Values estimated by a neural network for known or invented materials.

compound & space group & theory & pressure coefficient of the band gap dE_g/dP [meV/GPa] \\
\hline
Gd₃SbO₇ & Cmcm, orthorhombic & ML-r2SCAN meta-GGA & 29 \\
InCrSe₃ & Cmc2₁, orthorhombic & ML-r2SCAN meta-GGA & -70 \\
Sr₃ScSb₃ & P2₁/c, monoclinic & ML-r2SCAN+rVV10 & -42 \\
Sr2NbN3 & C2/c & ML-r2SCAN meta-GGA & -2 \\
Y₇Ag₃Ge₈F₅₆ & P2₁/c, monoclinic & ML-r2SCAN meta-GGA & -10 \\
Ta₂O₅ & Cmmm, orthorhombic & ML-r2SCAN meta-GGA & 5 \\
CoScF₆ & R3̄, rhombohedral & ML-r2SCAN+U & 12 \\
Ta₃Sb(PO₄)₆ & I4̄, tetragonal & ML-r2SCAN meta-GGA & -16 \\
NiCo2F6 & R3 & ML-r2SCAN+U & -9 \\
BaMnSi₃O₉ & P6̄c2, hexagonal & ML-r2SCAN+U & 63 \\
NaNbO₃ & R3m, rhombohedral & ML-r2SCAN meta-GGA & -15 \\
Sr4Ca4Sb4SeS & P-3 & ML-r2SCAN+rVV10 & -42 \\
BiLaGeS5 & C2/c & ML-r2SCAN meta-GGA & -23 \\
LuY₇O₁₂ & I2₁2₁2₁, orthorhombic & ML-r2SCAN meta-GGA & 21 \\
Ga₂(CN₂)₃ & C2/m, monoclinic & ML-r2SCAN meta-GGA & 7 \\
MnGeO₃ & C2/m, monoclinic & ML-r2SCAN+U & 6 \\